Rough figures, taken from calculations and perturbed at random

Compound; Symmetry; System; Theory; Remark; Result
baddeleyite-type HfO2; -; nearest-neighbour pair of substitutional W on the Hf site and the H_i defect; approximate HSE06; -; charge transition level (+3/+2) below the conduction band minimum 3.05 eV
4H-SiC; P63mc; Sc on the Si sublattice paired with F at a site normally held by C at nearest-neighbour distance; approximate HSE06; -; (0/-1) level measured from the valence band maximum 2.72 eV
monoclinic Ga2O3; -; Li on the Ga site paired with a H atom at an interstitial site; approximate HSE06; -; binding energy (positive if they attract) (Li_Ga(0) + H_i(+1) → Li_Ga–H_i(+1)) 0.67 eV
Al2O3; R-3c; Si migration by the interstitial mechanism, corundum, charge 0; approximate r2SCAN; -; migration barrier (within the (0 0 1) plane) 2.45 eV
α-quartz SiO2; -; copper atom at an interstitial site beside sulfur at an oxygen site; approximate HSE06; S_O–Cu_i(+2) is lower with its parts further apart; stabilization energy of the pair in S_O(+1) + Cu_i(+1) → S_O–Cu_i(+2) 0.39 eV